formula, symmetry, theory, remark, highest optical phonon frequency at Γ [cm^-1]
As5 Sb3 Se8 Si1 Te6, No. 155, ML-r2SCAN+rVV10, without LO-TO splitting, 334
As10 La3 S5 Th6, No. 107, ML-r2SCAN meta-GGA, without LO-TO splitting, 281
Ag8 Cd1 F14 Zr1, No. 148, ML-r2SCAN meta-GGA, without LO-TO splitting, 512
In6 Ir1 O12, No. 148, ML-HSE06 hybrid DFT, without LO-TO splitting, 768